BP(110)/Ba2ZrO4(001) heterostructure by ML-r²SCAN+rVV10 with HSE06 band edges -> VBM of BP relative to Ba2ZrO4 -0.23 eV
F-43m CuI(110) on Fd-3m N(110) by ML-r²SCAN+rVV10 with HSE06 band edges -> VBM of CuI relative to N 3.43 eV
Cu2MgSiS4(010)/AlAsO4(0001) heterostructure, coincidence cell 2 by ML-r²SCAN+rVV10 with HSE06 band edges -> VBM of Cu2MgSiS4 relative to AlAsO4 3.33 eV
Fm-3m KCl(100) on P21/m PbTi3O7(001) by ML-r²SCAN+rVV10 with HSE06 band edges -> VBM of KCl relative to PbTi3O7 -1.16 eV
NaH(100)/Cu2O(111) heterostructure by ML-r²SCAN+rVV10 with HSE06 band edges -> VBM of NaH relative to Cu2O -1.62 eV
P-3m1 Ba3MgNb2O9(11-20) on I4/mmm La2O2Te(101) by ML-r²SCAN+rVV10 with HSE06 band edges -> VBM of Ba3MgNb2O9 relative to La2O2Te -3.05 eV
Ba2SnO4(001)/rhombohedral Al2O3(0001) heterostructure by ML-r²SCAN+rVV10 with HSE06 band edges -> VBM of Ba2SnO4 relative to Al2O3 1.04 eV
P21/m ZrS3(001) on P63/mmc MgMoN2(0001) by ML-r²SCAN+rVV10 with HSE06 band edges -> VBM of ZrS3 relative to MgMoN2 -1.69 eV
ZrMo2O8(20-1)/TiS3(001) heterostructure by ML-r²SCAN+rVV10 with HSE06 band edges -> VBM of ZrMo2O8 relative to TiS3 -3.11 eV
CuGaO2(01-12)/B6P(10-11) heterostructure, coincidence cell 2 by ML-r²SCAN+rVV10 with HSE06 band edges -> VBM of CuGaO2 relative to B6P 0.03 eV
Pnma LaInO3(001) on P63/mmc YCuO2(10-10) by ML-r²SCAN+rVV10 with HSE06 band edges -> VBM of LaInO3 relative to YCuO2 -1.43 eV
CaS(100)/Ca4P2O(001) heterostructure, coincidence cell 2 by ML-r²SCAN+rVV10 with HSE06 band edges -> VBM of CaS relative to Ca4P2O -1.40 eV
P63/mmc GaS(0001) on R-3m AgScO2(01-12) by ML-r²SCAN+rVV10 with HSE06 band edges -> VBM of GaS relative to AgScO2 -0.14 eV
CaSnF6(01-12)/La3TaO7(001) heterostructure by ML-r²SCAN+rVV10 with HSE06 band edges -> VBM of CaSnF6 relative to La3TaO7 -4.13 eV
AlP(110)/K3Bi(10-10) heterostructure, coincidence cell 2 by ML-r²SCAN+rVV10 with HSE06 band edges -> VBM of AlP relative to K3Bi -1.84 eV
hexagonal CdS(11-20)/monoclinic BiVO4(010) heterostructure by ML-r²SCAN+rVV10 with HSE06 band edges -> VBM of CdS relative to BiVO4 0.99 eV
t-HfO2(100)/Ag2ZnSiS4(010) heterostructure by ML-r²SCAN+rVV10 with HSE06 band edges -> VBM of HfO2 relative to Ag2ZnSiS4 -1.99 eV
trigonal La2O3(0001)/CaTe(100) heterostructure by ML-r²SCAN+rVV10 with HSE06 band edges -> VBM of La2O3 relative to CaTe -2.36 eV
MgF2(101)/Ba3Nb2O8(0001) heterostructure by ML-r²SCAN+rVV10 with HSE06 band edges -> VBM of MgF2 relative to Ba3Nb2O8 -3.99 eV
Cmc21 Si2N2O(010) on I-42d CuInS2(110), fit 2 by ML-r²SCAN+rVV10 with HSE06 band edges -> VBM of Si2N2O relative to CuInS2 -1.51 eV
Er2O2Se(01-11)/hexagonal MoTe2(0001) heterostructure by ML-r²SCAN+rVV10 with HSE06 band edges (remark: 4f levels left out) -> VBM of Er2O2Se relative to MoTe2 -0.01 eV
AgYTe2(001)/Ca3AsN(100) heterostructure by ML-r²SCAN+rVV10 with HSE06 band edges -> VBM of AgYTe2 relative to Ca3AsN -0.70 eV
HfS3(001)/TiO2(110) (P42/mnm) heterostructure by ML-r²SCAN+rVV10 with HSE06 band edges -> VBM of HfS3 relative to TiO2 1.49 eV
CaF2(110)/Bi2MoO6(100) heterostructure by ML-r²SCAN+rVV10 with HSE06 band edges -> VBM of CaF2 relative to Bi2MoO6 -2.43 eV